Q: What does ML-r²SCAN give for TlAu5K3 [Imma]?
A: The transverse speed of sound is 1.4 km s⁻¹.

Q: What does ML-r²SCAN give for HfMg3Sb16Ru24 [P-6m2]?
A: The transverse speed of sound is 2.7 km s⁻¹.

Task: estimate the ML-r²SCAN result for Al9Ag2Y3 [Immm].
Answer: transverse speed of sound 3.6 km s⁻¹

Task: estimate the ML-r²SCAN result for PdRh2Ti3 [P4/mmm].
Answer: transverse speed of sound 2.7 km s⁻¹

Task: estimate the ML-r²SCAN result for GaBa2 [Pnma].
Answer: transverse speed of sound 1.2 km s⁻¹

Q: What does ML-r²SCAN give for SnAu2Ta5 [I4/mcm]?
A: The transverse speed of sound is 2.2 km s⁻¹.

Q: What does ML-r²SCAN give for Y2Co2Ge2C [C2/m]?
A: The transverse speed of sound is 3.2 km s⁻¹.

Q: What does ML-r²SCAN give for Y7La6Sr7 [P-3m1]?
A: The transverse speed of sound is 1.8 km s⁻¹.